Estimated by a model fitted to DFT

Within ML-estimated HSE, the (N_Te–N_Te) defect complex in CdTe is found to have a binding energy ((N_Te-N_Te)^2- from N_Te^- + N_Te^-, positive if bound) of -0.34 eV. Within ML-estimated HSE, the (Zn_Hf–Ga_Hf) defect complex in ordered Hf0.5Zr0.5O2 (space group Pc) (an ordered alloy) is found to have a binding energy (Fermi level in the middle of the gap, positive if bound) of -0.05 eV. Within ML-HSE, the (Cr_i–Y_Ca) defect complex in α-CaF2 (remark: shallow levels aren't counted) is found to have a (+/0) donor level above the valence band of 7.92 eV. Sr on Hf's site next to interstitial Co in monoclinic HfO2 (space group P21/c) was studied in surrogate HSE (remark: shallow levels aren't counted), where its (+/0) donor level above the valence band equals 1.94 eV. The (K_i–Re_Mo) defect complex in 2H-MoS2 was studied in estimated HSE, where its binding energy ((Re_Mo-K_i)^+ from Re_Mo^0 + K_i^+, positive if bound) equals -0.06 eV. The (Ga_Ge–Be_Ge) defect complex in Ge was studied in ML-HSE, where its binding energy ((Be_Ge-Ga_Ge)^2- from Be_Ge^2- + Ga_Ge^- + h⁺, positive if bound) equals -0.43 eV. Within ML-predicted HSE, O on N's site next to Zr on B's site in BN (space group F-43m) (remark: shallow levels aren't counted) is found to have a (2+/+) double donor level above the valence band of 3.22 eV. The (Vac_Si–Sc_Si) defect complex in beta-Si3N4 was studied in estimated HSE, where its binding energy ((Sc_Si-Vac_Si)^3- from Sc_Si^- + Vac_Si^2-, positive if bound) equals -0.39 eV. Ca_i migration in Y3Al5O12 (space group Ia-3d) (garnet, q=+2) was studied in surrogate r²SCAN, where its migration barrier equals 0.93 eV. The vanadium interstitial paired with Na substituting for Zr in monoclinic ZrO2 was studied in ML-estimated HSE, where its binding energy ((Na_Zr-vanadium_i)^0 from Na_Zr^3- + vanadium_i^3+, positive if bound) equals 2.89 eV. Within ML-HSE, the (Ni_i–Hf_Ga) defect complex in β-Ga2O3 (space group C2/m) (remark: shallow levels aren't counted) is found to have a (2+/+) double donor level above the valence band of 2.78 eV. Within ML-predicted HSE, the (Cl_i–Ga_Sr) defect complex in antiferrodistortive SrTiO3 is found to have a binding energy (Fermi level at the conduction band minimum, positive if bound) of 0.2 eV. Within ML-estimated HSE, the (Sc_Zr–Mg_Si) defect complex in zircon (ZrSiO4) is found to have a binding energy (Fermi level at the valence band maximum, positive if bound) of 0.57 eV. Within surrogate r²SCAN, vacancy-mediated P diffusion on the O sublattice in La2O3 (space group P-3m1) (hexagonal, q=+1) is found to have a migration barrier of 1.42 eV. N on Si's site next to interstitial vanadium (V, which isn't a vacancy) in diamond cubic Si (space group Fd-3m) was studied in ML-estimated HSE, where its binding energy (Fermi level in the middle of the gap, positive if bound) equals 1.91 eV. The (Vac_Ga–Mg_Ga) defect complex in CuAu-I ordered In0.5Ga0.5As (space group P-4m2) (an ordered alloy) was studied in ML-estimated HSE, where its binding energy ((Mg_Ga-Vac_Ga)^0 from Mg_Ga^- + Vac_Ga^- + 2 h⁺, positive if bound) equals 0.32 eV.